Learned estimates of DFT results for possibly hypothetical materials (not first-principles results).

1. tetragonal Ti5Te4(110) deposited on cubic indium antimonide (100): ML-r²SCAN+rVV10 (remark: this method failed a lab check) interface separation energy 0.6 J/m2
2. cubic nickel disilicide (111)/cubic gallium arsenide (100): ML-r²SCAN+rVV10 with HSE06 band edges (remark: this method failed a lab check) n-SBH 0.9 eV
3. tantalum(111) contact to single-layer gallium selenide: ML-r²SCAN+rVV10 Wad (unrelaxed) 5.3 J/m2
4. Ti10CrNiS10(001) surface [Cmm2]: ML-r²SCAN work function 3.9 eV
5. Sc4SnSiC2 [P-6m2]: ML-r²SCAN G 74 GPa
6. Co3SB [Pm-3m]: ML-r²SCAN formation energy from the elements 0.0 eV atom⁻¹
7. La2Ga3Si [Fmmm]: ML-GGA-PBEsol bulk resistivity at room temperature 48 μΩ·cm
8. Zr2NiIr3Pt4 [P-4m2]: ML-r²SCAN predicted electronic band gap 0.0 eV